Estimates, from a fitted model

Panel (b): SnCoAs, room-temperature ML-estimated Debye temperature 360 K.
Panel (b): EuCuPb (P63/mmc), room-temperature ML-estimated polycrystalline shear modulus 22 GPa.
Panel (b): Eu0.8Hg0.2NaPSe4, room-temperature ML-estimated band gap energy 1.64 eV.
Panel (b): CuCdC4S4N4, room-temperature ML-estimated ionization potential 7.54 electronvolts.
Panel (b): RbI3Cl4, room-temperature ML-estimated energy of formation -0.78 eV per atom.
Panel (b): Nd2SeS2 (P-3m1), room-temperature ML-estimated energy of formation -2.48 eV per atom.
Panel (b): TiHf0.6Zr0.4TlC, room-temperature ML-estimated Debye temperature 260 K.
Panel (b): ordered CdI1.5Cl0.5, room-temperature ML-estimated energy of formation -0.79 eV per atom.
Panel (b): B6Fe6Zr, room-temperature ML-estimated electrical resistivity 44.1 μΩ cm.
Panel (b): Ti0.324Zr0.036Ta0.43V0.21C, room-temperature ML-estimated Young's modulus 507 GPa.
Panel (b): In2P2Rb2S9 [Pmn21], room-temperature ML-estimated band gap energy 2.90 eV.
Panel (b): CsSn5BO12, room-temperature ML-estimated band gap energy 3.78 eV.
Panel (b): CaAl2H8 [I41cd], room-temperature ML-estimated band gap energy 4.85 eV.
Panel (b): PrMg13, room-temperature ML-estimated Debye temperature 360 K.
Panel (b): SbSnTe3, room-temperature ML-estimated transverse sound velocity 1.81 km/sec.
Panel (b): Co3Bi2TeO9, room-temperature ML-estimated volume per atom 13.28 Å³/atom.